Machine-learning estimates, not calculations

Task: estimate the estimated r2SCAN+rVV10 result for the WSi2(101)/TaB2(10-11) interface.
Answer: work of separation 3.68 J/m²

Q: What does estimated r2SCAN+rVV10 give for Cmcm HfSi2(021) on R-3 BiI3(01-12) (remark: this method failed a lab check: work of separation)?
A: The work of separation is 0.62 J/m².

Q: What does estimated r2SCAN+rVV10 give for the Ti2AlN(10-10)/CaMoO4(101) interface (remark: this method failed a lab check: work of separation)?
A: The work of separation is 1.01 J/m².

Q: What does estimated r2SCAN+rVV10 give for the Hf2S(0001)/Ba2CaWO6(101) interface (remark: this method failed a lab check: work of separation)?
A: The work of separation is 0.84 J/m².

Q: What does estimated r2SCAN+rVV10 give for the NiGe(101)/TaC(100) interface?
A: The work of separation is 2.58 J/m².

Q: What does estimated r2SCAN+rVV10 give for the TmTl(110)/Ti5Te4(110) interface?
A: The work of separation is 1.22 J/m².

Q: What does estimated r2SCAN+rVV10 give for the Rh(111)/W2C(101) interface?
A: The work of separation is 4.94 J/m².

Task: estimate the estimated r2SCAN+rVV10 result for R-3m GaGeTe(0001) on Fm-3m Rb2SnCl6(110).
Answer: work of separation 0.2 J/m²

Q: What does estimated r2SCAN+rVV10 give for the Th(100)/Ta2Se(001) interface?
A: The work of separation is 1.4 J/m².

Q: What does estimated r2SCAN+rVV10 give for the B6P(10-11)/MgRh2O4(110) interface?
A: The work of separation is 3.6 J/m².

Q: What does estimated r2SCAN+rVV10 give for Fm-3m Ag(111) on P42/mnm MnO2(100) (remark: this method failed a lab check: work of separation)?
A: The work of separation is 1.22 J/m².

Task: estimate the estimated r2SCAN+rVV10 result for the CuAl(001)/NaTmS2(10-14) interface (remark: this method failed a lab check: work of separation).
Answer: work of separation 1.27 J/m²

Task: estimate the estimated r2SCAN+rVV10 result for the Zr5Ge3(10-10)/ZnSnAs2(110) interface (remark: this method failed a lab check: work of separation).
Answer: work of separation 2.54 J/m²

Q: What does estimated r2SCAN+rVV10 give for P63/mmc Ti(10-10) on Pm-3m ZrRu(100)?
A: The work of separation is 5.62 J/m².

Q: What does estimated r2SCAN+rVV10 give for the rock salt-type LiF(110)–Sr(001) interface (remark: this method failed a lab check: a work of adhesion's change between two substrates)?
A: The work of separation is 0.48 J/m².

Task: estimate the estimated r2SCAN+rVV10 result for the YAlO3(001)/CeO2(110) interface.
Answer: work of separation 1.75 J/m²